# Approximate values from a learned model (not calculations)

ML-r²SCAN gives monoclinic TaCoBi6Te4Se2 in P2/m a d ln μ/d ln V of the magnetic moment μ of 3.45.
ML-r²SCAN gives orthorhombic Ta9Mg3O2 in Pmma a second-order elastic constant C12 of 108 GPa.
ML-r2SCAN with spin–orbit coupling gives triclinic BaNa7Tl2VN8O28 in P-1 an α (VB spin splitting) of 0.0000 eV Å.
ML-r2SCAN+rVV10 predicts that trigonal Ba3SrSc3Te8 in P-3m1 has a reflectance at a wavelength of 550 nm of 28.1 %.
ML-r²SCAN gives orthorhombic Ac3Ag3BiIr8Au in Pmma a cohesive energy Ec including the spin-orbit interaction of 5.13 eV atom⁻¹.
ML-r²SCAN gives Y3Mg4ScRu4Pt4 in F-43m an interband part of Im ε(ω) at a photon energy of 1.25 eV of 28.0.
ML-r²SCAN predicts that orthorhombic La2Te2S in Immm has a m_pol (holes) of 0.78 mₑ.
ML-r2SCAN+rVV10 predicts that CrSbS3 in P-1 has a cohesive energy Ec of 3.81 eV atom⁻¹.
ML-r2SCAN+rVV10 predicts that orthorhombic BaAu2RaSe4 in I222 has a predicted dE_g^dir/d ln V of 2.91 eV.
ML-r2SCAN+rVV10 gives a Pd (111)/B-terminated aluminium diboride-structured ScB2 (11−21) stack an interfacial spacing d of 1.50 Å.
ML-r²SCAN gives monoclinic Sn3PdGa3 in C2/m a cohesive energy Ec of 3.27 eV atom⁻¹.
ML-r²SCAN predicts that monoclinic Rb7Hf2I3F24 in P21 has a predicted minimum vertical band gap in the presence of SOC of 3.06 eV.